These calculated values have been blurred a little, so none is exact

bixbyite In2O3, Zn-on-In substitution directly beside interstitial F by approximate HSE06 (remark: Zn_In–F_i(+1) can rearrange into a lower defect; Zn_In–F_i(0) can rearrange into a lower defect; the host may rearrange around Zn_In–F_i(0); Zn_In–F_i can rearrange into a lower defect) → E_C − ε(+1/0) 1.78 eV